Estimates for ideal, clean interfaces

We ran ML-predicted r2SCAN+rVV10 on tetragonal TlSe(100) with a cubic SnTe(111) overlayer and found that its work of separation W_sep is 0.34 J m-2.
We ran ML-predicted r2SCAN+rVV10 on the MoSi2(001)–Cu3Au(111) interface (remark: this method has passed no lab check, and failed one on pairs that react) and found that its work of separation W_sep is 3.08 J m-2.
When fcc Pd(111) with a cubic FeCo(110) overlayer is calculated with ML-predicted r2SCAN+rVV10, the work of separation W_sep is 4.16 J m-2.
When cubic Cu3VS4(100) with a cubic LuS(100) overlayer is calculated with ML-predicted r2SCAN+rVV10 (remark: this method failed a lab check: work of separation), the work of separation W_sep is 1.42 J m-2.
When Fm-3m Ir(110) on R-3m Sr2NI(11-20) is calculated with ML-predicted r2SCAN+rVV10 (remark: this method failed a lab check: work of separation), the work of separation W_sep is 2.02 J m-2.
When rhombohedral KTbS2(10-14) with a fcc Th(100) overlayer is calculated with ML-predicted r2SCAN+rVV10 (remark: this method failed a lab check: work of separation), the work of separation W_sep is 1.37 J m-2.
We ran ML-predicted r2SCAN+rVV10 on orthorhombic SiS2(010) with an orthorhombic Pd3Te2(010) overlayer (remark: this method failed a lab check: work of separation) and found that its work of separation W_sep is 0.48 J m-2.
We ran ML-predicted r2SCAN+rVV10 on P4/nmm ZrS(001) on P4mm PbTiO3(210) (remark: this method failed a lab check: work of separation) and found that its work of separation W_sep is 1.19 J m-2.